Estimates, from a fitted model

Ba4Zr3TiSn3O18 shows an ML-estimated static dielectric constant of around 25. Take the ML-estimated static dielectric constant of SiTeIrO6 (#149) to be 16.1.